{"formula": "La4Cu2NiIr", "sg": "C2/m", "case": "neutral Cu vacancy, Cu-rich", "xc": "ML-DFT-r2SCAN", "E_f [eV]": 0.51}
{"formula": "interface between Pt(111) and B-terminated ScB2(0001) (aluminium diboride structure)", "xc": "ML-r²SCAN+rVV10", "remark": "this method failed a lab check", "work of separation (WoS) [J m-2]": 4.78}
{"formula": "C8H6ClI", "sg": "P1", "xc": "ML-DFT-HSE06", "estimated VBM–CBM gap [eV]": 3.88}
{"formula": "sperrylite (PtAs2)", "case": "vacant Pt site", "xc": "ML-r²SCAN with HSE06 band edges", "remark": "further charges may be stable", "acceptor level (0/-) above Ev [eV]": 0.23}
{"formula": "CuZn/Si(001) interface, with Ir segregated at the interface", "xc": "ML-DFT-r2SCAN", "interfacial energy σ [J m-2]": 0.64}
{"formula": "Nb5Si3/4H-SiC(0001) interface", "xc": "ML-r²SCAN with HSE06 band edges", "remark": "this method failed a lab check", "n-type SBH [eV]": 1.27}
{"formula": "Sc2VO4(PO4)", "sg": "Pnma, #62", "xc": "ML-DFT-r2SCAN", "modulus of elasticity in shear [GPa]": 58}
{"formula": "cubic CoCr2O4(100) on cubic CdSe(100)", "xc": "ML-r²SCAN+rVV10 with HSE06 band edges", "valence band discontinuity ΔEv (positive if higher in the film) [eV]": -0.64}
{"formula": "AuAl2", "sg": "Pbca, #61", "xc": "ML-r²SCAN, quasi-harmonic to first order", "r2SCAN-calculated average linear thermal expansivity at T = 300 K [ppm/°C]": 10.8}
{"formula": "non-crystalline Te22.6Zr5.8Al4.5Bi1.4O65.7", "xc": "ML-r²SCAN+rVV10", "remark": "a learned potential made the glass", "formation energy E_f [eV per atom]": -1.77}
{"formula": "Sr3In2O6", "sg": "I4/mmm, #139", "case": "vacant In site", "xc": "ML-DFT-HSE06", "remark": "further charges may be stable", "donor level (+/0) above Ev [eV]": 0.77}
{"formula": "TlGdTe2", "sg": "R-3m, #166", "xc": "ML-r²SCAN and r²SCAN+rVV10", "ε(0)": 20.8}